Estimated by a model fitted to DFT

Task: estimate the estimated r2SCAN+rVV10 result for Pmmn RuB2(100) on Cmce CoGe2(111).
Answer: work of separation 2.7 J/m²

Task: estimate the estimated r2SCAN+rVV10 result for the tetragonal TiAl(001)/CsCl-type TmTl(111) interface.
Answer: work of separation 2.8 J/m²

Task: estimate the estimated r2SCAN+rVV10 result for the marcasite-type NiSb2(101)/cubic GeTe(100) interface (remark: this method failed a lab check: work of separation).
Answer: work of separation 0.7 J/m²

Task: estimate the estimated r2SCAN+rVV10 result for the tetragonal W2B(211)/L-Mg2NF(001) interface (remark: this method failed a lab check: work of separation).
Answer: work of separation 1.9 J/m²